Estimated by a model fitted to DFT

orthorhombic Si2N2O, substitutional S on the N site paired with Cl at an interstitial site at nearest-neighbour distance
functional: estimated HSE06
Fermi-level-dependent binding energy at the valence band's top: -0.56 eV

α-quartz SiO2, P_Si-K_i pair
functional: surrogate HSE06
stabilization energy of the pair in P_Si(-1) + K_i(-1) → P_Si–K_i(-2): 0.51 eV

4H-SiC, In on C's site next to a vacancy of C
functional: estimated HSE06
binding energy (positive if they attract) (In_C(0) + v_C(+2) → In_C–v_C(+2)): 2.23 eV

β-Si3N4, Ti-on-Si substitution as a nearest neighbour of the Sn-on-Si substitution
functional: ML-HSE06
binding energy (positive if they attract) (Sn_Si(0) + Ti_Si(0) → Sn_Si–Ti_Si(0)): -0.02 eV

monoclinic ZrO2, N_O-Zr_i complex
functional: surrogate HSE06
binding energy (positive if they attract) (N_O(-1) + Zr_i(0) → N_O–Zr_i(-1)): 0.44 eV

baddeleyite-type HfO2, Ca_Hf substitutional defect next to Ca on the Hf sublattice
functional: ML-HSE06
pair binding energy at total charge -1: 1.07 eV

bulk 2H-WSe2, complex of manganese replacing a tungsten atom and oxygen substituting for selenium
functional: ML-HSE06
fixed-charge binding energy for Mn_W(-1) + O_Se(0) → Mn_W–O_Se(-1): 0.13 eV

zinc-blende AlAs in F-43m, nearest-neighbor pair of Ti in place of one Al atom and Si on the Al site
functional: surrogate HSE06
fixed-charge binding energy (q = +2): -0.3 eV

argutite (GeO2), nearest-neighbor pair of a manganese atom at an interstitial site and an In_Ge substitution
functional: ML-estimated HSE06
charge-neutral pair binding energy: 3.51 eV

α-Al2O3, first-neighbour pair formed by C occupying one O site and Sn substituting for Al
functional: ML-predicted HSE06
association energy for C_O(+4) + Sn_Al(+1) → C_O–Sn_Al(+5): -1.22 eV

cubic Sc2O3 in Ia-3, Mg_Sc-Te_O complex
functional: ML-estimated HSE06
binding energy (positive if they attract) (Mg_Sc(0) + Te_O(+4) → Mg_Sc–Te_O(+4)): 1.82 eV

wurtzite ZnO, nearest-neighbor pair of a C_i interstitial and a Ta atom occupying a Zn site
functional: ML-estimated HSE06
fixed-charge binding energy (q = +3): 0.17 eV

zinc-blende GaSb, nearest-neighbor pair of a Cu interstitial and interstitial Be
functional: ML-predicted HSE06
binding energy, neutral complex from neutral partners: 0.39 eV

bixbyite In2O3, Ba at an In site paired with Ga in place of one O atom
functional: ML-predicted HSE06
binding energy with pair and constituents neutral: 2.51 eV

C in Fd-3m, nearest-neighbor pair of substitutional Y on the C sublattice and a Ga_C substitution
functional: ML-HSE06
complex binding energy with E_F at the valence band's top: 4.39 eV

fluorite CaF2, interstitial Cl next to interstitial Co
functional: ML-estimated HSE06
stabilization energy of the pair in Cl_i(+1) + Co_i(+2) → Cl_i–Co_i(+3): -0.46 eV

CuAu-I ordered InGaAs2 in P-4m2, Sc-on-In substitution and the Se_As substitutional defect side by side, an ordered alloy
functional: ML-HSE06
fixed-charge binding energy (q = +1): 0.08 eV

zinc-blende ZnSe in F-43m, nearest-neighbor pair of interstitial Ni and a Mg atom occupying a Zn site
functional: ML-estimated HSE06
binding energy (positive if they attract) (Mg_Zn(0) + Ni_i(0) → Mg_Zn–Ni_i(0)): 0.15 eV

bulk hexagonal BN, Y_B-Y_B complex
functional: ML-HSE06
binding energy, neutral complex from neutral partners: 0.46 eV

zinc-blende InP in F-43m, As-on-In substitution and As at a site normally held by In side by side
functional: ML-HSE06
binding energy of the complex formed via As_In(0) + As_In(0) → As_In–As_In(0): 0.36 eV

silicon, nearest-neighbor pair of a H_i interstitial and a Cr atom at an interstitial site
functional: ML-estimated HSE06
fixed-charge binding energy (q = +1): 1.21 eV

wurtzite GaN, 1NN complex of the F_i defect with the W_Ga substitutional defect
functional: estimated HSE06
pair binding energy (W_Ga(+1) + F_i(-1) → W_Ga–F_i(0)): 0.91 eV

zinc-blende GaAs in F-43m, C_Ga-Ga_As pair
functional: ML-estimated HSE06
charge-conserving binding energy for C_Ga(+1) + Ga_As(0) → C_Ga–Ga_As(+1): 1.22 eV

hexagonal La2O3 in P-3m1, F on the O sublattice adjacent to substitutional Mn on the La site
functional: ML-predicted HSE06
complex binding energy, F_O(+1) + Mn_La(-3) → F_O–Mn_La(-2): 0.73 eV

rhombohedral LaAlO3 in R-3c, Hf_La-Mn_La complex
functional: ML-estimated HSE06
energy released by the reaction Hf_La(0) + Mn_La(-2) → Hf_La–Mn_La(-2): 0.41 eV

β-Ga2O3, C on Ga's site next to Sr on Ga's site
functional: ML-estimated HSE06
binding energy for all-neutral constituents: 4.47 eV

2H-MoS2, complex of potassium replacing a molybdenum atom and antimony on the molybdenum site
functional: surrogate HSE06
complex binding energy for total charge -2: 0.03 eV

anatase (TiO2), calcium on the titanium site next to a Zr_Ti substitution
functional: surrogate HSE06
charge-neutral pair binding energy: 0 eV

diamond-cubic Ge in Fd-3m, N at a Ge site paired with interstitial K
functional: ML-HSE06
binding energy with pair and constituents neutral: 1.39 eV

zinc-blende ZnS in F-43m, Mn on the Zn site beside a Mg_Zn substitution
functional: ML-HSE06
binding energy at E_F = the conduction band's bottom: 0.07 eV

wurtzite AlN, Fe_Al-V_Al complex
functional: surrogate HSE06
binding energy (attraction positive) for Fe_Al(0) + v_Al(+1) → Fe_Al–v_Al(+1): 0.19 eV

hafnon, HfSiO4, B_Si-C_O complex
functional: ML-HSE06
binding energy (positive if they attract) (B_Si(-1) + C_O(-2) → B_Si–C_O(-3)): -1.17 eV